ML estimates for known or invented materials.

Within ML-r²SCAN+rVV10, TlNbOCl4 (P-1) is found to have a cohesive energy per atom with spin-orbit coupling (SOC) of 4.1 eV per atom.
HfPt3Gd2 (P-3m1) was studied in ML-r²SCAN, where its cohesive energy per atom with spin-orbit coupling (SOC) equals 6.1 eV per atom.
Within ML-r²SCAN, SmSi2Pd7Ru9Pt7Au7 (Pmmn) is found to have a cohesive energy per atom with spin-orbit coupling (SOC) of 5.0 eV per atom.
HfCuGa14 (Amm2) was studied in ML-r²SCAN, where its cohesive energy per atom with spin-orbit coupling (SOC) equals 3.1 eV per atom.
ScCu5Ga2 (P4/mmm) was studied in ML-r²SCAN, where its cohesive energy per atom with spin-orbit coupling (SOC) equals 3.8 eV per atom.
La3Ni2 (R-3c) was studied in ML-r²SCAN, where its cohesive energy per atom with spin-orbit coupling (SOC) equals 4.3 eV per atom.
Pd3Sn2Ge2 (C2/m) was studied in ML-r²SCAN, where its cohesive energy per atom with spin-orbit coupling (SOC) equals 4.0 eV per atom.
Within ML-r²SCAN, Pd4ZnCr6 (I-42m) is found to have a cohesive energy per atom with spin-orbit coupling (SOC) of 3.7 eV per atom.
Within ML-r²SCAN+rVV10, CsKCd2Sb2 (Cmme) is found to have a cohesive energy per atom with spin-orbit coupling (SOC) of 2.1 eV per atom.
Within ML-r²SCAN, Sc4YIr5 (P4/mmm) is found to have a cohesive energy per atom with spin-orbit coupling (SOC) of 6.3 eV per atom.
Within ML-r²SCAN, Zr2Ag3Au3 (Cmm2) is found to have a cohesive energy per atom with spin-orbit coupling (SOC) of 4.2 eV per atom.
Within ML-r²SCAN, SSi3As2 (P1) is found to have a cohesive energy per atom with spin-orbit coupling (SOC) of 4.0 eV per atom.
La3Rh2Sn4 (C2/m) was studied in ML-r²SCAN, where its cohesive energy per atom with spin-orbit coupling (SOC) equals 4.7 eV per atom.
Within ML-r²SCAN, Ca2Pd6Sb3 (P-62m) is found to have a cohesive energy per atom with spin-orbit coupling (SOC) of 4.0 eV per atom.
Ce3Y3Si10N4 (Pmm2) was studied in ML-r²SCAN+rVV10, where its cohesive energy per atom with spin-orbit coupling (SOC) equals 5.7 eV per atom.
Within ML-r²SCAN, MnTiTe2 (Amm2) is found to have a cohesive energy per atom with spin-orbit coupling (SOC) of 3.6 eV per atom.